Output of a DFT surrogate for possibly hypothetical materials

[ML-RPBE] VZr6HfN4O4 (space group P6_3mc, #186), (10-12)-oriented surface: adsorption energy of H by RPBE = -0.90 eV
[ML-RPBE] Ga2SiN3 (space group Pmn2_1, #31), (103)-oriented surface: adsorption energy of H by RPBE = -0.68 eV
[ML-BEEF-vdW, on RPBE's structures] Zn15Ge (space group P-6m2), (10-10) surface: adsorption energy of N by BEEF-vdW = 0.86 eV
[ML-r2SCAN] RuCu2O4 (space group Imma, #74), (121)-oriented surface: adsorption energy of H by r2SCAN = -1.26 eV
[an ML model of the study of adsorption in HSE06+D4 (starting from r2SCAN's structures)] VCeGe (space group P2/m, #10), (100)-oriented surface: adsorption energy of H by HSE06+D4 = -0.85 eV
[ML-r2SCAN] Hf2PO2 (space group R-3m), (10-11) surface: adsorption energy of H by r2SCAN = -0.56 eV
[ML-RPBE] Cu2Pt3Fe (space group Cmmm, #65), (131)-oriented surface: adsorption energy of H by RPBE = -0.39 eV
[ML-r2SCAN] dysprosium tungstate (space group P-42_1m, #113), (201)-oriented surface: adsorption energy of H2O by r2SCAN = -1.30 eV
[ML-r2SCAN] RuS2 (space group Pbca), (410) surface: adsorption energy of F by r2SCAN = -0.10 eV
[ML-r2SCAN] VGeRuO6 (space group P4_2nm, #102), (110)-oriented surface: adsorption energy of N by r2SCAN = 1.23 eV
[an ML model of the study of adsorption in HSE06 (starting from r2SCAN's structures)] Zr3SiB (space group Cmcm, #63), (110)-oriented surface: adsorption energy of H by HSE06 = -1.21 eV
[an ML model of the study of adsorption in HSE06+D4 (starting from r2SCAN's structures)] CoZn3S4 (space group Pmc2_1, #26), (010)-oriented surface: adsorption energy of CO by HSE06+D4 = -0.62 eV
[an ML model of the study of adsorption in HSE06 (starting from r2SCAN+rVV10's structures)] RhCa2Si (space group P2_1/m, #11), (100)-oriented surface: adsorption energy of H by HSE06 = -0.64 eV
[ML-r2SCAN] ZrSc2 (space group P6_3/mmc, #194), (0001)-oriented surface: adsorption energy of N by r2SCAN = -3.45 eV
[an ML model of the study of adsorption in HSE06+D4 (starting from r2SCAN's structures)] Ni4CaO8 (space group R-3m, #166), (0001)-oriented surface: adsorption energy of OH by HSE06+D4 = 0.66 eV
[ML-r2SCAN] lutetium nitride (space group P-6m2, #187), (10-10)-oriented surface: adsorption energy of N by r2SCAN = 0.49 eV